ML estimates (not calculations)

We ran ML-DFT (r2SCAN) on Cu4La2Si3As (P4mm) and found that its spectral width of the hyperbolic regime is 0.000 eV.

We ran ML-DFT (r2SCAN) on Ca2Mo3Ti3 (R32) and found that its spectral width of the hyperbolic regime is 0.000 eV.

We ran ML-DFT (r2SCAN) on Ga10Au2Ca (Cmcm) and found that its spectral width of the hyperbolic regime is 0.000 eV.

When Zn5Rh5Y2 (Pmmm) is calculated with ML-DFT (r2SCAN), the spectral width of the hyperbolic regime is 0.000 eV.

When Pt3Ta2Ge (P6_3/mmc) is calculated with ML-DFT (r2SCAN), the spectral width of the hyperbolic regime is 0.000 eV.

When PtRh2Nb3 (P4mm) is calculated with ML-DFT (r2SCAN), the spectral width of the hyperbolic regime is 0.000 eV.

When Bi7Pt2Sr3 (Cmmm) is calculated with ML-DFT (r2SCAN), the spectral width of the hyperbolic regime is 0.000 eV.

We ran ML-r2SCAN+rVV10 on Al3GaSi2Ir2Rh4 (I4/mmm) and found that its spectral width of the hyperbolic regime is 0.000 eV.

We ran ML-DFT (r2SCAN) on SrPd2Al9 (P6/mmm) and found that its spectral width of the hyperbolic regime is 0.000 eV.

When GaPdMg (Pnma) is calculated with ML-DFT (r2SCAN), the spectral width of the hyperbolic regime is 0.000 eV.

When AuAgBa2As2 (P-6m2) is calculated with ML-r2SCAN+rVV10, the spectral width of the hyperbolic regime is 0.000 eV.

We ran ML-DFT (r2SCAN) on Au8IrSr4 (Pmm2) and found that its spectral width of the hyperbolic regime is 0.000 eV.

We ran ML-DFT (r2SCAN) on Zr3Mn2GaPd10Au8 (P4/mmm) and found that its spectral width of the hyperbolic regime is 0.000 eV.

When RuZrB4 (Cmmm) is calculated with ML-DFT (r2SCAN), the spectral width of the hyperbolic regime is 0.000 eV.

When MnIrNiSc2 (Imm2) is calculated with ML-DFT (r2SCAN), the spectral width of the hyperbolic regime is 0.000 eV.

When Ni8SbSi2 (C2/m) is calculated with ML-DFT (r2SCAN), the spectral width of the hyperbolic regime is 0.000 eV.